Predictions of a model fitted to DFT for possibly hypothetical materials (not first-principles results)

| crystal | symmetry | case | method | remark | result |
|---|---|---|---|---|---|
| In0.75Ga0.25As0.75Sb0.25/Ge0.875Sn0.125 interface grown on InP(001) | - | - | ML-HSE06 + SOC | this method failed a lab check | CBO (Ge0.875Sn0.125 − In0.75Ga0.25As0.75Sb0.25) 0.09 eV |
| Pnma cobalt monoboride (110) grown on P6_3/mmc molybdenum ditelluride (0001) | - | - | ML-r2SCAN+rVV10 | this method failed a lab check | W_sep 1.11 J/m2 |
| Ga3AlN4 | Pm | Si on Ga's site | ML-HSE06 | further charges may be stable | E(0/+) - E_VBM 3.72 eV |
| BaYAuTe2S | No. 63 | Te-site vacancy | ML-DD-RSH-CAM | further charges may be stable | E(0/+) - E_VBM 0.57 eV |
| CPTeOF5(001) | No. 62 | - | ML-r2SCAN+rVV10 | - | surface formation energy 0.11 J/m2 |
| NdAgW2O8 | No. 12 | - | ML-HSE06 | - | high-frequency dielectric constant ε∞ 4.15 |
| Y20TaBi3Ru24 | No. 123 | - | ML-PBEsol | - | shear modulus 57 GPa |
| Ba2MgV2O6F4 | No. 69 | - | ML-r²SCAN | - | formation energy from the elements -3.31 eV per atom |
| La0.5Bi0.5Sc0.5Y0.5O3/silver niobate interface grown on SrTiO3(001) | - | - | an ML model of a dielectric-dependent hybrid + SOC | this method failed a lab check | VBO (La0.5Bi0.5Sc0.5Y0.5O3 − AgNbO3) 0.15 eV |
| BaCr3(TiO4)3 | No. 74 | - | ML-r2SCAN+U | - | shear modulus 94 GPa |
| Sc2Pd2Si3 | No. 63 | - | ML-r²SCAN | - | Drude plasma frequency 2.46 eV |
| ordered In0.5Ga0.5N | No. 26 | Co interstitial, under the most favorable growth conditions for the defect | ML-r2SCAN with HSE06 band edges | further charges may be stable | defect formation energy at mid-gap 2.35 eV |
| In0.3125Ga0.6875As0.75Sb0.25/In0.3125Al0.1875Ga0.5As0.75Sb0.25 interface grown on AlAs0.55Sb0.45(001) | - | - | ML-HSE06 + SOC | this method failed a lab check | VBO (In0.3125Ga0.6875As0.75Sb0.25 − In0.3125Al0.1875Ga0.5As0.75Sb0.25) 0.10 eV |
| ML hafnium disulfide contacted by lead(110) | - | - | ML-r2SCAN+rVV10 with HSE06 band edges | this method failed a lab check | Schottky barrier height for electrons 0.24 eV |
| Zn in Ag at 850 K | - | - | ML-r²SCAN | - | segregation free energy at grain boundaries (ΔF_seg) -0.14 eV |
| C12H10ClNb3O4 | No. 2 | - | ML-r2SCAN+rVV10 | - | conduction-band effective mass 10.5 mₑ |
| LiTl3U2S6 | C2/m | at 300 K | ML-r2SCAN+rVV10 | - | isotopically pure lattice thermal conductivity 0.85 W/(m·K) |
| Be in hcp Co at 750 K | - | - | ML-r²SCAN | - | segregation free energy at grain boundaries (ΔF_seg) -0.28 eV |
| Tc3Ti on amorphous HfO2 | - | - | ML-r²SCAN | a learned potential made the glass | unrelaxed Wad 3.01 J/m2 |
| monolayer SnSe2 on ZrSiS | - | - | ML-r2SCAN+rVV10 | - | work per unit area to rigidly separate the interface 0.26 J/m2 |
| Sr3ZnCr2P2O12 | C2/c | - | ML-r²SCAN | - | conduction-band effective mass 5.4 mₑ |
| HgC12N6H8Br2 | P-3m1 | - | ML-HSE06 | - | predicted E_gap 2.07 eV |
| CaZnAsF | No. 129 | - | ML-r²SCAN | - | ε(0) 18.4 |
| I4_1/a strontium tungstate (101)/R-3 barium hexafluorostannate (11-20) | - | - | ML-r2SCAN+rVV10 with HSE06 band edges | - | VBO (SrWO4 − BaSnF6) 3.37 eV |
| platinum(001) in contact with CuAl2-type ditungsten boride (101) | - | - | ML-r2SCAN+rVV10 | this method failed a lab check | W_sep 5.49 J/m2 |
| Fm-3m magnesium selenide (100)/Fm-3m magnesium oxide (100), lattice match 2 | - | - | ML-r2SCAN+rVV10 with HSE06 band edges | - | VBO (MgSe − MgO) 1.63 eV |
| orthorhombic Gd2TiO5 | - | - | ML-r²SCAN | - | average linear thermal expansivity at T = 300 K 6.9 ppm/K |
| ordered Sr0.5Ca0.5BeCdAs2 | No. 164 | neutral As-site vacancy, As-rich growth conditions | ML-r²SCAN | - | ΔEf 3.15 eV |
| RbSnClF2 | No. 8 | - | ML-r2SCAN and r2SCAN+rVV10 | - | high-frequency dielectric constant ε∞ 2.90 |
| YAuGaSbO7 | Ima2 | - | ML-r²SCAN | - | predicted E_gap 1.82 eV |
| rhenium(0001) in contact with V-terminated aluminium diboride-type vanadium diboride (0001) | - | - | ML-r2SCAN+rVV10 | this method failed a lab check | W_sep 5.88 J/m2 |
| SrO4P6 | No. 15 | - | ML-r²SCAN | - | conduction-band effective mass 1.41 mₑ |